Surrogate-model predictions

A complex of magnesium on the carbon site and substitutional antimony on the silicon sublattice in 4H-SiC (space group P63mc) was studied in estimated HSE06, where its fixed-charge binding energy for Mg_C(+2) + Sb_Si(+1) → Mg_C–Sb_Si(+3) equals -0.26 eV.
Within surrogate HSE06, the B_Ga-Sr_Ga complex in wurtzite GaN is found to have a binding energy (attraction positive) for B_Ga(0) + Sr_Ga(-1) → B_Ga–Sr_Ga(-1) of 0.61 eV.
The nearest-neighbour pair of one Fe atom in place of a host Hf atom and H at an interstitial site in monoclinic HfO2 (space group P21/c) was studied in ML-HSE06, where its complex binding energy for total charge -1 equals 1.14 eV.
Cu on Ga's site next to Mg on Ga's site in zinc-blende GaAs was studied in surrogate HSE06, where its binding energy associated with Cu_Ga(0) + Mg_Ga(-1) → Cu_Ga–Mg_Ga(-1) equals 0.07 eV.
Within surrogate HSE06, substitutional Fe on the Zr site and a vacancy on the Zr sublattice side by side in HfZrO4 (space group Pc) (an ordered alloy) is found to have a binding energy (attraction positive) for Fe_Zr(-1) + v_Zr(-1) → Fe_Zr–v_Zr(-2) of 0.29 eV.
The first-neighbour pair formed by substitutional N on the O site and a single Cu interstitial in monoclinic ZrO2 was studied in ML-predicted HSE06, where its binding energy for E_F pinned at mid-gap equals 0.72 eV.
The Al_Si-Zn_Si pair in silicon was studied in ML-estimated HSE06, where its pair binding energy (Al_Si(-1) + Zn_Si(+1) → Al_Si–Zn_Si(0)) equals 1.16 eV.
Within surrogate HSE06, the Cd_Al-V_Al complex in wurtzite AlN is found to have an energy released by the reaction Cd_Al(-1) + v_Al(-1) → Cd_Al–v_Al(-2) of -0.19 eV.